Machine-learning estimates for materials that may not exist (not first-principles results)

Q: What does ML-DFT (r2SCAN) give for Rh₅PtP₂ (No. 55)?
A: The interband part of Im ε(ω) at a photon energy of 1.25 eV is 35.2.

Task: estimate the ML-DFT (r2SCAN) result for La₂Ag₃Au₂ (No. 12).
Answer: interband part of Im ε(ω) at a photon energy of 1.25 eV 26.6

Q: What does ML-DFT (r2SCAN) give for SrLa4Sc3Ga8Pd8 (Cmc21)?
A: The interband part of Im ε(ω) at a photon energy of 1.25 eV is 26.4.

Q: What does ML-DFT (r2SCAN) give for HfZr₂VP₄ (No. 10)?
A: The interband part of Im ε(ω) at a photon energy of 1.25 eV is 25.0.

Task: estimate the ML-DFT (r2SCAN) result for Sr₃AuSn₃Ge₂ (No. 189).
Answer: interband part of Im ε(ω) at a photon energy of 1.25 eV 24.6

Task: estimate the ML-DFT (r2SCAN) result for Hf₄RhAs (No. 124).
Answer: interband part of Im ε(ω) at a photon energy of 1.25 eV 31.9

Task: estimate the ML-DFT (r2SCAN) result for PrNiPbH2 (I4/mmm).
Answer: interband part of Im ε(ω) at a photon energy of 1.25 eV 16.5

Q: What does ML-DFT (r2SCAN) give for La₆Al₁₅In₂₇Pd₇ (No. 58)?
A: The interband part of Im ε(ω) at a photon energy of 1.25 eV is 44.0.